# ML estimates

With ML-r2SCAN, quasi-harmonic to first order, we obtain for C2 S1 Ta3 in No. 194 a mean linear thermal expansion at 300 K by r2SCAN of 6.3 10⁻⁶/K.
Calculations on As1 P1 Sc2 in No. 166 with ML-r2SCAN yield a mean linear thermal expansion at 300 K of 10.3 ppm/K.
With ML-r2SCAN+rVV10, we obtain for Ga1 In7 S20 Si4 in No. 69 a mean linear thermal expansion at 300 K of 9.2 ppm/K.
Calculations on BaSrFeCoBi2 in F-43m with ML-r2SCAN, quasi-harmonic to first order yield a mean linear thermal expansion at 300 K by r2SCAN of 17.6 10⁻⁶/K.
Calculations on Mg3 Pd12 Sc1 in No. 12 with ML-r2SCAN, quasi-harmonic to first order yield a mean linear thermal expansion at 300 K by r2SCAN of 13.0 10⁻⁶/K.
With ML-r2SCAN, quasi-harmonic to first order, we obtain for Ho3 Tl4 in No. 148 a mean linear thermal expansion at 300 K by r2SCAN of 17.3 10⁻⁶/K.
With ML-r2SCAN, quasi-harmonic to first order, we obtain for Al12 Co16 Hf4 Mn3 in No. 123 a mean linear thermal expansion at 300 K by r2SCAN of 9.3 10⁻⁶/K.
Calculations on Mo2 N3 Sc1 in No. 123 with ML-r2SCAN, quasi-harmonic to first order yield a mean linear thermal expansion at 300 K by r2SCAN of 7.3 10⁻⁶/K.
With ML-r2SCAN, we obtain for Gd8Zr3Ge3O24 in P21 a mean linear thermal expansion at 300 K of 7.6 ppm/K.
Calculations on Fe1 In1 Ni1 in No. 74 with ML-r2SCAN, quasi-harmonic to first order yield a mean linear thermal expansion at 300 K by r2SCAN of 14.3 10⁻⁶/K.
Calculations on Al1 B8 Nb2 Ta1 in No. 8 with ML-r2SCAN, quasi-harmonic to first order yield a mean linear thermal expansion at 300 K by r2SCAN of 6.3 10⁻⁶/K.
Calculations on C₂H₂N₄O₁₂ in No. 11 with ML-r2SCAN, quasi-harmonic to first order yield a mean linear thermal expansion at 300 K by r2SCAN of 27.8 10⁻⁶/K.
With ML-r2SCAN, quasi-harmonic to first order, we obtain for MnInCrSe3 in Cmcm a mean linear thermal expansion at 300 K by r2SCAN of 22.1 10⁻⁶/K.
With ML-r2SCAN, quasi-harmonic to first order, we obtain for Ag1 Ca1 Sn3 in No. 8 a mean linear thermal expansion at 300 K by r2SCAN of 19.1 10⁻⁶/K.
With ML-r2SCAN, we obtain for Ca1 Fe1 Ge1 in No. 129 a mean linear thermal expansion at 300 K of 13.6 ppm/K.
With ML-r2SCAN, quasi-harmonic to first order, we obtain for K1 O10 Pt2 Rb3 Ti2 in No. 2 a mean linear thermal expansion at 300 K by r2SCAN of 11.8 10⁻⁶/K.
Calculations on Al1 Ga2 O12 Sb2 Ta1 in No. 115 with ML-r2SCAN, quasi-harmonic to first order yield a mean linear thermal expansion at 300 K by r2SCAN of 4.2 10⁻⁶/K.
With ML-r2SCAN, quasi-harmonic to first order, we obtain for Rb2LiAlF6 in Fm-3m a mean linear thermal expansion at 300 K by r2SCAN of 28.8 10⁻⁶/K.
With ML-r2SCAN+rVV10, quasi-harmonic to first order, we obtain for Cs1 Dy1 Hg1 Te3 in No. 63 a mean linear thermal expansion at 300 K by r2SCAN of 20.6 10⁻⁶/K.
With ML-r2SCAN, quasi-harmonic to first order, we obtain for Al3 Hf2 Ta1 Ti1 in No. 183 a mean linear thermal expansion at 300 K by r2SCAN of 7.4 10⁻⁶/K.
Calculations on BaSr4Mg7O12 in P-3m1 with ML-r2SCAN, quasi-harmonic to first order yield a mean linear thermal expansion at 300 K by r2SCAN of 12.2 10⁻⁶/K.
With ML-r2SCAN, we obtain for In5 Lu3 O12 in No. 230 a mean linear thermal expansion at 300 K of 10.0 ppm/K.
With ML-r2SCAN, quasi-harmonic to first order, we obtain for Ca1 F13 K3 Mg3 Sn1 in No. 9 a mean linear thermal expansion at 300 K by r2SCAN of 22.2 10⁻⁶/K.
With ML-r2SCAN+rVV10, quasi-harmonic to first order, we obtain for Ta8Be in I4/mmm a mean linear thermal expansion at 300 K by r2SCAN of 6.3 10⁻⁶/K.
Calculations on Ba1 P3 Rb1 in No. 9 with ML-r2SCAN yield a mean linear thermal expansion at 300 K of 19.7 ppm/K.
Calculations on Mn5Al3Ga2Si6As4 in P-4 with ML-r2SCAN, quasi-harmonic to first order yield a mean linear thermal expansion at 300 K by r2SCAN of 9.5 10⁻⁶/K.
With ML-r2SCAN, quasi-harmonic to first order, we obtain for Zr3CrSe8 in Pa-3 a mean linear thermal expansion at 300 K by r2SCAN of 11.6 10⁻⁶/K.
With ML-r2SCAN+rVV10, we obtain for C₁₄H₁₂N₂O₄S in No. 186 a mean linear thermal expansion at 300 K of 20.6 ppm/K.
With ML-r2SCAN, we obtain for Ni3Si in I4/mcm a mean linear thermal expansion at 300 K of 11.0 ppm/K.
With ML-r2SCAN+rVV10, we obtain for Sc2C in R-3m a mean linear thermal expansion at 300 K of 7.2 ppm/K.
Calculations on Be1 Se1 in No. 216 with ML-r2SCAN yield a mean linear thermal expansion at 300 K of 7.7 ppm/K.
Calculations on Na2TeCuAl4Ge2 in I4/mmm with ML-r2SCAN, quasi-harmonic to first order yield a mean linear thermal expansion at 300 K by r2SCAN of 20.2 10⁻⁶/K.